Estimated by a model fitted to DFT

According to ML-predicted r²SCAN+rVV10, the MoO₃(100) (molybdite structure)–TiAl(101) interface (remark: this method failed a lab check: a work of adhesion's change between two substrates) has a work of separation of 3.4 J m⁻².
According to ML-predicted r²SCAN+rVV10, the Ni₃P(100)/NiSi(001) interface has a work of separation of 3.4 J m⁻².
According to ML-predicted r²SCAN+rVV10, Pm-3m LaZn(100) on R-3m PtCoO2(01-12) has a work of separation of 3.2 J m⁻².
At the ML-predicted r²SCAN+rVV10 level, Fm-3m ErAs(100) on P21/c NdS2(100) (remark: this method failed a lab check: work of separation) shows a work of separation of 1.5 J m⁻².
At the ML-predicted r²SCAN+rVV10 level, the Ba₂ZnO₃(010)/Ge₂ON₂(110) interface shows a work of separation of 1.3 J m⁻².
At the ML-predicted r²SCAN+rVV10 level, Pm-3m Ti3AlC(100) on Fm-3m TaN(100) shows a work of separation of 3.2 J m⁻².
According to ML-predicted r²SCAN+rVV10, P63/mmc Re(0001) on Fm-3m NaBr(100) (remark: this method failed a lab check: work of separation) has a work of separation of 0.5 J m⁻².
At the ML-predicted r²SCAN+rVV10 level, the InSb(110)/Na₃Sb(0001) interface shows a work of separation of 0.5 J m⁻².
According to ML-predicted r²SCAN+rVV10, Im-3m Fe(100) on P63/mmc Hf(0001) has a work of separation of 5.1 J m⁻².
At the ML-predicted r²SCAN+rVV10 level, the CuSe₂(101)/Rb₂Te(110) interface (remark: this method failed a lab check: work of separation) shows a work of separation of 0.5 J m⁻².
According to ML-predicted r²SCAN+rVV10, the AgYTe₂(001)/BaTe(100) interface has a work of separation of 0.5 J m⁻².
At the ML-predicted r²SCAN+rVV10 level, the YbHg(110)/HfW₂(111) interface shows a work of separation of 3 J m⁻².